Estimated by a model fitted to DFT

According to ML-predicted HSE06, one F atom in place of a host C atom next to a single C interstitial in 4H-SiC has an energy gain upon F_C(+1) + C_i(-2) → F_C–C_i(-1) of 4.81 eV.